# Approximate values from a learned model for real and hypothetical materials (not simulated directly)

| Compound | Symmetry | Case | Theory | Remark | Result |
|---|---|---|---|---|---|
| RbH2S3 | No. 5 | - | ML-hybrid DFT (HSE06) | - | estimated bandgap energy 3.24 eV |
| Zr8W4N3 | No. 12 | - | ML-DFT (r2SCAN) | - | intrinsic resistivity at 300 K 63 micro-ohm cm |
| SrMg13 | No. 92 | - | ML-DFT (r2SCAN) | - | intrinsic resistivity at 300 K 16.4 micro-ohm cm |
| AgC2F3 | No. 63 | strontium-on-silver substitution | ML-r²SCAN+rVV10 with HSE06 band edges | further charges may be stable | (+/0) thermodynamic transition level above the valence band edge 2.93 eV |
| Cmcm SrSn(010) on Fm-3m Mg2Si(111) | - | - | ML-r²SCAN+rVV10 | this method failed a lab check | W_sep 0.74 J/m^2 |
| ZrAl3/CdTe(110) metal-semiconductor junction | - | - | ML-r²SCAN with HSE06 band edges | this method failed a lab check | n-type barrier height 0.10 eV |
| ML ZrNCl in contact with Re(10-10) | - | - | ML-r²SCAN+rVV10 with HSE06 band edges | this method failed a lab check | n-type barrier height 0.10 eV |
| Mn5Nb3F25 | No. 1 | - | ML-r²SCAN+U and HSE06 | - | static εr 7.6 |
| ML BiOCl in contact with AuIn2(111) | - | - | ML-r²SCAN+rVV10 with HSE06 band edges | this method failed a lab check | n-type barrier height -0.29 eV |
| Pb4La2O7(1-11) slab | No. 2 | - | an ML model of the study of adsorption in HSE06 (starting from r²SCAN's structures) | - | E_ads(H) from HSE06 0.50 eV |
| a-Ti0.39Hf0.33Zr0.21Al0.07O1.965 | - | - | ML-r²SCAN+rVV10 | a learned potential made the glass | density 6.18 g cm⁻³ |
| amorphous Si63P25Hf12 oxide | - | - | ML-r²SCAN with HSE06's shift | a learned potential made the glass; this method failed a lab check | estimated Eg (Tauc) 6.70 eV |